Surrogate-model predictions

Be on Hf's site next to interstitial O in m-HfO2 was studied in ML-predicted HSE06 (remark: shallow levels aren't counted), where its position of the +1/0 level above the VBM equals 1.02 eV.
Within ML-HSE06, Al occupying one Ge site and a single Mn interstitial side by side in rutile GeO2 (remark: shallow levels aren't counted) is found to have a transition level above valence band (0/-1) of 3.64 eV.